These calculated values have been blurred a little, so none is exact.

For the lowest energy found relative to the nearest-neighbour configuration for defects 3.35 Å apart in charge state +3 for the complex formed by As substituting for Ge and an O vacancy defect in tetragonal germanium(IV) oxide, the approximate r2SCAN meta-GGA value is about -0.44 eV.
Q: What is the approximate r2SCAN+rVV10 with HSE06 band edges valence band offset ΔEv (positive if lower in Mo0.25W0.75S2) for monolayer MoxW1−xS2 (x = 0.25) stacked on monolayer HfSSe (remark: this method failed a lab check: barrier for holes)? A: about 0.31 eV.
For B for Si in plane 1 (site 3, with 4 Ti and 2 Si as neighbours) at a contact of amorphous Ti0.50Si0.50 on Si, sample 14, the electron Schottky barrier shift ΔφBn at the approximate r2SCAN (VASP, relaxed) level of theory is about 0.1 eV.
Applied to interstitial O at the Si0.75Ge0.25/Si(001) interface (areal density 1.69 × 10¹⁴ cm⁻²) (remark: the alloy is an ordered stand-in; a nearly equal site gives another shift), approximate HSE06 hybrid DFT gives the band offset shift (Si0.75Ge0.25 − Si) as 0.07 eV.
At the approximate r2SCAN meta-GGA level, the lowest energy found relative to the nearest-neighbour configuration for defects 3.61 Å apart in charge state +1 for the complex formed by Al substituting for Si and O substituting for C in 4H-carborundum is 1.09 eV.
The short answer is that the approximate r2SCAN meta-GGA vacancy formation energy E_f for Ta-vacancy-assisted migration of Ta-site Mo in elemental tantalum (Im-3m, no. 229, bcc) is about 3.13 eV.
The approximate r2SCAN+rVV10 with HSE06 band edges prediction for the conduction band offset ΔEc (positive if lower in HfSeS) of monolayer ZrSe2 stacked on monolayer HfSeS is about -0.33 eV.
For the work of separation of the rock-salt MgO (100)/cubic ZnSe (110) interface, approximate r2SCAN+rVV10 yields about 0.39 J/m².
For the complex formed by Al substituting for Hf and an O vacancy defect in hafnium(IV) oxide (Pca21, no. 29), we find the approximate r2SCAN meta-GGA metastable trap level Et − Ev (2−/3−) to be about 5.0 eV.
